ML-r2SCAN with HSE06 band edges predicts that Al on Mg's site in CaMgSi (space group Pnma) (in the growth that favours it most) (remark: further charges may be stable) has a formation energy for E_F in the middle of the band gap of 0.2 eV. ML-r2SCAN+U predicts that the (010) surface of SrCoGe2O6 (space group C2/c) (from the bulk band edges) has an ionization potential (IP) of 6.2 eV. ML-r2SCAN gives Cu3TiNb3O11 (space group P-1) (remark: without LO-TO splitting) a maximum zone-center phonon frequency (no LO-TO splitting) of 853 1/cm. ML-r2SCAN gives a neutral vacant C site in hexagonal Al5C3P (space group P6_3/mmc) (C-rich conditions) a formation energy of 3.0 eV. ML-r2SCAN on a learned potential's paths predicts that Pd migration by the vacancy mechanism in MoPd3 (space group I4/mmm) (path: the easiest) has a barrier height for migration of 1.3 eV. ML-HSE06 gives monoclinic CsHf4O7N (space group Cm) an estimated electronic band gap of 5.1 eV. ML-r2SCAN with hybrid band edges predicts that a 1L-WSe2 channel with a Sc0.6Ta0.4O1.9 dielectric (remark: a learned potential made the glass; this method failed a lab check) has a conduction band offset (insulator relative to the semiconductor) of 1.1 eV. ML-r2SCAN+U predicts that monoclinic CoGaTeO6 (space group C2/c) has a m_h* of 3.2 mₑ. ML-r2SCAN predicts that the Al(Ta) alloy at 400 K has a GB segregation free energy of -0.3 eV. ML-r2SCAN, quasi-harmonic to first order predicts that Zn2SeS (space group P-4m2) has a r2SCAN-calculated average linear thermal expansivity at room temperature of 8 ppm/°C. ML-r2SCAN+rVV10 gives the (11-1) surface of CsOH·4H2O (space group P21/c) a surface energy γ of 0.3 J/m2. ML-HSE06 predicts that monoclinic LiOsF6 (space group C2/m) has an estimated electronic band gap of 3.5 eV. ML-r2SCAN+rVV10 gives tetragonal C4H8Br4Si (space group P-42_1c) a m_h* of 7 mₑ. ML-r2SCAN predicts that amorphous Fe58Ni21P14Sc7 (remark: a learned potential made the glass) has a mass per unit volume of 7.0 g/cm^3. ML-r2SCAN+rVV10 gives Sc5Zn3P3O5Br2 (space group P4/nmm) a bulk modulus B_0 of 63 GPa. ML-r2SCAN+rVV10 with HSE06 band edges predicts that the NdScO3 (100) (Pnma)/GdTaO4 (001) (P2/c) interface (remark: 4f levels left out) has a band offset VBM(film) − VBM(substrate) of 0.4 eV.